Estimated by a model fitted to DFT

The first-neighbour pair formed by P occupying one Si site and an extra Cr atom between lattice sites in 4H-SiC (P63mc) was studied in ML-predicted HSE06 (remark: shallow levels aren't counted), where its +3/+2 thermodynamic level below the CBM equals 2.83 eV. Within surrogate HSE06, Nb on the Ge sublattice in the first coordination shell of Be at an interstitial site in germanium (remark: shallow levels aren't counted) is found to have a +1/-1 level relative to the VBM of 0.73 eV. Within surrogate HSE06, Al on C's site next to interstitial Ni in C (Fd-3m) is found to have a E_B (neutral) of 3.29 eV. The Ca_Hf-P_Hf complex in monoclinic HfO2 was studied in ML-predicted HSE06 (remark: shallow levels aren't counted), where its thermodynamic +1/-1 level above the valence band equals 1.23 eV. Within ML-estimated HSE06, the nearest-neighbour configuration of the Y-on-In substitution and the F_O substitutional defect in bixbyite In2O3 is found to have a reaction energy gain for F_O(+1) + Y_In(0) → F_O–Y_In(+1) of 0.1 eV. S on the O site paired with a Cr interstitial in α-quartz SiO2 was studied in ML-HSE06 (remark: shallow levels aren't counted), where its position of the +2/+1 level above the VBM equals 2.58 eV. Within ML-predicted HSE06, an interstitial H atom and the Be-on-Zr substitution on neighbouring sites in Hf0.5Zr0.5O2 in hafnia's polar orthorhombic form, with Hf and Zr in alternate (001) planes (remark: shallow levels aren't counted) is found to have a transition level below conduction band (+2/+1) of 4.97 eV. A complex of Mg on the Y sublattice and one Ti atom in place of a host Y atom at nearest-neighbour separation in cubic Y2O3 (Ia-3) was studied in surrogate HSE06, where its binding energy, neutral complex from neutral partners equals 3.3 eV. Within ML-estimated HSE06, the C_Al-N_i complex in α-Al2O3 is found to have a reaction energy gain for C_Al(+1) + N_i(+2) → C_Al–N_i(+3) of 1.47 eV. Within ML-HSE06, an Al_Sn substitution paired with S at an O site in rutile SnO2 is found to have a binding energy associated with Al_Sn(-1) + S_O(+6) → Al_Sn–S_O(+5) of 3.7 eV. Within ML-predicted HSE06, La in place of one Si atom next to Zn in place of one Si atom in β-Si3N4 is found to have a binding energy (positive if they attract) (La_Si(0) + Zn_Si(-1) → La_Si–Zn_Si(-1)) of 0.83 eV. An extra, interstitial Cr atom paired with an extra, interstitial Na atom in wurtzite AlN was studied in estimated HSE06, where its complex binding energy for total charge +3 equals -0.84 eV. Si on the O site paired with interstitial Li in β-Ga2O3 was studied in ML-estimated HSE06, where its charge-neutral pair binding energy equals 1.19 eV. Within ML-HSE06, a complex of a vacant arsenic site and an extra, interstitial lithium atom in zinc-blende GaAs (F-43m) (remark: shallow levels aren't counted) is found to have a transition level for 0/-2 relative to the VBM of 1.24 eV. Within estimated HSE06, substitutional B on the Ga site as a nearest neighbour of a single Ta atom replacing Ga in wurtzite GaN is found to have a binding energy in the neutral charge state of 0.34 eV. The 0 state of Se on the O site paired with a O vacancy in zircon, ZrSiO4 was studied in ML-HSE06, where its rate-limiting migration barrier equals 4.26 eV.